According to ML-r²SCAN+rVV10, monolayer HfS2 on Mo(100) has an unrelaxed work of separation W_sep of 2.70 J m⁻².
At the ML model of a dielectric-dependent hybrid + spin-orbit coupling level, the junction between Sr0.5Pb0.5Zr0.25Sn0.75O3 and BaHf0.75Sn0.25O3 (substrate: BaHf0.75Sn0.25O3(001)) (remark: this method failed a lab check) shows a conduction band offset (BaHf0.75Sn0.25O3 relative to Sr0.5Pb0.5Zr0.25Sn0.75O3) of 1.08 eV.
At the ML-r2SCAN meta-GGA level, Ba5Rh2In2 [Cmce] shows a plasma frequency ωp of 1.89 eV.
According to ML-r²SCAN with HSE06 band edges, a HfPd3/ZnS(001) Schottky contact (remark: this method failed a lab check) has an n-type Schottky barrier of 1.16 eV.
According to ML-r2SCAN meta-GGA, the (201) surface plane of BaRh2Al2 [P4/mmm] has a surface energy σ of 1.10 J m⁻².
At the ML-HSE06 hybrid DFT level, CdTiSiO5 [C2/c] shows an electronic dielectric constant of 4.15.
According to ML-r2SCAN meta-GGA, Cr2MoO6 [P-1] has an electronic dielectric constant of 6.43.
At the ML-HSE06 hybrid DFT level, the (11-20) surface plane of CdZn3B6O13 [R3m] (from the bulk band edges) shows a VBM depth below vacuum of 8.23 eV.
At the ML-HSE06 + spin-orbit coupling level, the junction between AlSb and InP0.4375Sb0.5625 (substrate: AlSb(001)) (remark: this method failed a lab check) shows a conduction band offset (InP0.4375Sb0.5625 relative to AlSb) of -0.97 eV.
At the ML-r²SCAN+rVV10 level, Ge4AsPd4S [P-4m2] shows an estimated E_gap of 0.00 eV.
According to ML-r2SCAN meta-GGA, a v_Zn× center in BaZn2Ge2 [I4/mmm] (under zinc-rich conditions) has a formation energy E_f of 0.50 eV.
At the ML-r²SCAN+rVV10 level, amorphous Si-B-O-N (cation ratio Si:B = 56:44, N/(N+O) = 0.41) (remark: a learned potential made the glass) shows a formation energy of -1.96 eV atom⁻¹.
According to ML-r²SCAN and r²SCAN+rVV10, SiSn2Te2Se4 [Pbcm] has an electronic dielectric constant of 9.6.
According to ML-r²SCAN+rVV10, the (110) surface plane of KPdSb2 [Cmcm] has a surface energy σ of 0.48 J m⁻².
At the ML-r²SCAN+rVV10 level, SiSe4F [P-1] shows a valence-band hole effective mass of 1.30 mₑ.
According to ML-r²SCAN+rVV10 with HSE06 band edges, TaS2/single-layer BiOCl (remark: this method failed a lab check) has an n-type Schottky barrier of 1.42 eV.
At the ML-r²SCAN+rVV10 level, NaIn4P3 [P-3m1] shows an E_form of -0.32 eV atom⁻¹.
At the ML-DD-r²SCANH level, Sm2(C4O4)3·4H2O [P21/c] (remark: 4f levels left out) shows an estimated E_gap of 5.79 eV.
At the ML-r²SCAN+rVV10 with HSE06 band edges level, the cubic Ar(100)/spinel ZnCr2O4(100) interface shows a valence band offset (Ar relative to ZnCr2O4) of -3.79 eV.
At the ML-r2SCAN meta-GGA level, MgNiMnO4 [C2/c] shows a valence-band hole effective mass of 2.78 mₑ.
At the ML-r2SCAN meta-GGA level, Bi/Si site exchange in Bi2Si3O9 [P63/m] (charge: 0) shows an energy required to interchange two atoms on nearby lattice sites of 3.10 eV.
At the ML-HSE06 + spin-orbit coupling level, the junction between GaAs0.375Sb0.625 and Al0.375Ga0.625Sb (substrate: ZnTe(001)) (remark: this method failed a lab check) shows a conduction band offset (Al0.375Ga0.625Sb relative to GaAs0.375Sb0.625) of 0.68 eV.
At the ML-r2SCAN meta-GGA level, Cs2RbNa2I5 [C2/m] shows a bulk modulus of 10.8 GPa.
At the ML-r²SCAN+rVV10 level, Fr2KGaCl6 [Fm-3m] shows an electron effective mass of 0.51 mₑ.
According to ML-r²SCAN+rVV10, melt-quenched amorphous In8W18Sb74 (remark: a learned potential made the glass) has a formation energy of 0.18 eV atom⁻¹.
At the ML-r2SCAN meta-GGA level, the (310) surface of La2Ga2Sn [P4/mbm] shows a vacuum work function of 3.42 eV.
According to ML-HSE06 + spin-orbit coupling, InAs0.0625P0.9375/In0.6875Al0.3125As0.5625P0.4375 on InP(001) (remark: this method failed a lab check) has a conduction band offset (In0.6875Al0.3125As0.5625P0.4375 relative to InAs0.0625P0.9375) of 0.19 eV.
According to ML-r2SCAN meta-GGA, Zn3Ni on a-ZrO2 (remark: a learned potential made the glass; this method failed a lab check) has an EWF of 3.86 eV.
According to ML-HSE06 hybrid DFT, Ca6Zr9N16 [P2] has an estimated E_gap of 1.43 eV.
At the ML-r²SCAN with HSE06 band edges level, a TiIr/N-terminated diamond(100) Schottky contact (remark: this method failed a lab check) shows an n-type Schottky barrier of 3.50 eV.
According to ML-r2SCAN meta-GGA, K2SnIr2S6 [C2/m] has an E_form of -0.85 eV atom⁻¹.
At the ML-r2SCAN meta-GGA level, the (010) surface plane of Mn2CrGe [Cmce] shows a vacuum work function of 4.27 eV.